Throughout this document, values are a machine-learned model's estimates of what the named functional would produce, not calculations or measurements. Some random noise has been added.

ML-estimated HSE06 | a dopant-vacancy complex of composition C3V in germanium with the Pd_i defect attached (remark: all defects neutral) | binding energy of the added interstitial | 2.7 eV
If ML-estimated r2SCAN+rVV10 is used for the NiAl(110)/CoSi2(110) (fluorite structure) interface with a sheet density of 5.9e14 Cl atoms per cm² (remark: this method has passed no lab check, and failed one on pairs that react), the resulting relaxed separation work is 0.4 J/m2.
In the case of the Ge-on-Ga substitution and the Hf_Ga substitutional defect in adjacent positions in the Ga2O3 lattice, the neutral-pair binding energy (positive when the pair is more stable than its separate neutral parts) from ML-estimated HSE06 is 0.3 eV.
For one Mn atom in an interstitial position and an empty P lattice site in adjacent positions in the InP lattice, we find the ML-estimated HSE06 defect-pair binding energy (all species neutral, positive for attraction) to be 2.2 eV.
Next is a defect pair in InP with a single W interstitial next to Sb on the In sublattice, where ML-estimated HSE06 puts the binding energy (energy released when two neutral defects form a neutral pair) at 0.9 eV.
Q: What is the ML-estimated r2SCAN+rVV10 relaxed adhesion energy (work per area to split the interface, minimized over which surface keeps the impurity) for the TiN(001)/BaO-ended cubic perovskite-type BaTiO3(001) interface with C impurities at 1.3e15 cm⁻² (remark: this method failed a lab check: a work of adhesion's change between two substrates)? A: about 0.4 J/m².
Here the dopant segregation energy (best interface site relative to the semiconductor interior, negative if the interface is preferred) for a substitutional P atom at the interface of Tl on Ge(111) (remark: an idealized interface) is given by ML-estimated r2SCAN as -1.0 eV.
The short answer is that the ML-estimated r2SCAN+rVV10 work of separation (relaxed, with the impurity staying on whichever surface gives the lower energy) for Si-ended X1 oxyorthosilicate-type La2SiO5(010) coated with Ru(0001), with 2/3 ML of C at the boundary (remark: this method failed a lab check: a work of adhesion's change between two substrates) is about 1.0 J/m2.
Modelling ScRu on Si(001) with an extra Fe atom between lattice sites at the interface (remark: an idealized interface) with ML-estimated r2SCAN, one finds that the segregation energy per atom (most stable interface position minus a position inside the semiconductor) is -2.82 eV.
Question: For Te at a site normally held by Si at the boundary between Si(110) and a film of CaSi (CrB type) (remark: an idealized interface), what is the energy of segregation (dopant at the optimal interface site minus dopant in the semiconductor) in ML-estimated r2SCAN? Answer: -1.6 eV.
In this work, the segregation energy (best interface site versus semiconductor bulk, negative values favour pile-up) for the Nb/Ge(001) heterointerface hosting S on the Ge sublattice (remark: an idealized interface) at the ML-estimated r2SCAN level is -3.7 eV.
